Surrogate-model predictions

Task: estimate the surrogate r2SCAN+rVV10 result for VTc(111) on top of TiSi(001).
Answer: work of separation (WoS) 4.05 J/m²

Q: What does surrogate r2SCAN+rVV10 give for Y2SiO5(10-1) on top of InSe(0001) (P-6m2)?
A: The work of separation (WoS) is 0.26 J/m².

Task: estimate the surrogate r2SCAN+rVV10 result for AcOBr(001) on top of IrF3(10-11).
Answer: work of separation (WoS) 0.65 J/m²

Q: What does surrogate r2SCAN+rVV10 give for Mo(100) on top of CaAg(010)?
A: The work of separation (WoS) is 2.14 J/m².

Task: estimate the surrogate r2SCAN+rVV10 result for I4/mcm Nb5Si3(110) on I41md NbAs(001).
Answer: work of separation (WoS) 5.06 J/m²

Q: What does surrogate r2SCAN+rVV10 give for Ni2In3(01-11) on top of BaNbO3(100)?
A: The work of separation (WoS) is 1.28 J/m².

Q: What does surrogate r2SCAN+rVV10 give for Ir2P(110) on top of MnF2(100) (remark: this method failed a lab check: work of separation)?
A: The work of separation (WoS) is 0.61 J/m².

Q: What does surrogate r2SCAN+rVV10 give for TbHg(110) on top of BaCO3(100) (remark: this method failed a lab check: work of separation)?
A: The work of separation (WoS) is 1.01 J/m².